Estimates for ideal, clean interfaces

hexagonal La(0001) deposited on NbGe2(10-10); ML-estimated r2SCAN+rVV10; work of interfacial separation: 2.89 J/m2